# Neural-network predictions (not simulated directly)

[ML-r2SCAN+U and HSE06] Li2Ca2Ti3Ag2O20F4 (space group C2): high-frequency dielectric constant = 3.47
[ML-r2SCAN with HSE06 band edges] Ti3Ga/O-terminated diamond (110) Schottky contact (remark: this method failed a lab check): n-type barrier height = 3.03 eV